* Fm-3m K2O(111) on P42/mnm SnO2(100), fit 2: ML-r²SCAN+rVV10 interface dipole barrier -3.7 eV